Surrogate-model predictions

crystal & theory & remark & result \\
\hline
hexagonal YSi2(11-20)/tetragonal VNi3(001) interface & estimated r2SCAN+rVV10 & - & interface separation energy 3.4 J/m2 \\
tetragonal Sn(100)/orthorhombic KAs(010) interface & estimated r2SCAN+rVV10 & this method failed a lab check: work of separation & interface separation energy 0.32 J/m2 \\
Pnma FeB(110) on P63/mmc V2AlC(0001) & estimated r2SCAN+rVV10 & - & interface separation energy 4.56 J/m2 \\
CsCl-type PrMg(100)/hexagonal Sc5Si3(0001) interface & estimated r2SCAN+rVV10 & - & interface separation energy 2.06 J/m2 \\
hexagonal NbB2(11-20)/tetragonal Mo5Si3(101) interface & estimated r2SCAN+rVV10 & - & interface separation energy 4.12 J/m2 \\
Ccce AuSn4(001) on R-3 CaPtF6(01-12) & estimated r2SCAN+rVV10 & this method failed a lab check: work of separation & interface separation energy 0.69 J/m2 \\
cubic ZrB12(111)/hexagonal SrPd5(11-21) interface & estimated r2SCAN+rVV10 & - & interface separation energy 3.7 J/m2 \\
Co(0001) on SiO2(111) (α-cristobalite structure) & estimated r2SCAN+rVV10 & this method failed a lab check: a work of adhesion's change between two substrates & work of interfacial separation per unit area 0.92 J/m2 \\
tetragonal Sn(100)/orthorhombic Ag2GeS3(010) interface & estimated r2SCAN+rVV10 & this method failed a lab check: work of separation & interface separation energy 0.75 J/m2 \\
cubic ScSb(100)/cubic Laves phase HfMo2(110) interface & estimated r2SCAN+rVV10 & - & interface separation energy 2.51 J/m2 \\
Nb-terminated 211 MAX-type Nb2AlC(0001) covered by Ir(111) & estimated r2SCAN+rVV10 & this method has passed no lab check, and failed one on pairs that react & work of interfacial separation per unit area 6.22 J/m2 \\
Fm-3m LaBi(100) on Fddd TiSi2(111) & estimated r2SCAN+rVV10 & - & interface separation energy 1.31 J/m2 \\
hexagonal LaGa2(10-11)/hexagonal HfB2(0001) interface & estimated r2SCAN+rVV10 & - & interface separation energy 3.26 J/m2 \\
C2/m TaSb2(001) on Im-3m Na(111) & estimated r2SCAN+rVV10 & - & interface separation energy 1.54 J/m2 \\
orthorhombic Ti3B4(001)/D019 Ti3Al(10-10) interface & estimated r2SCAN+rVV10 & - & interface separation energy 3.28 J/m2 \\
pyrite-type PdSb2(111)/hexagonal BN(0001) interface & estimated r2SCAN+rVV10 & this method failed a lab check: work of separation & interface separation energy 0.37 J/m2 \\